Properties predicted by machine learning for real and hypothetical materials (not calculations):

YCr2GaSi4C (P-62m, No. 189) was studied in ML-r²SCAN, where its compression modulus equals 136 GPa.
Within ML-r2SCAN+rVV10, BaZnTi2N4 (Pm) is found to have a compression modulus of 137 GPa.